Machine-learning estimates for possibly hypothetical materials (not simulated directly):

According to ML-DFT (r2SCAN), monoclinic Ag₅Mg₂Al₅ in C2/m has an E_form of -0.05 eV atom⁻¹.